Surrogate-model predictions

{"compound": "Im-3m Li(110) on I4/mmm Mn3Ga(001)", "method": "ML-estimated r²SCAN+rVV10", "work of interfacial separation [J/m2]": 1.95}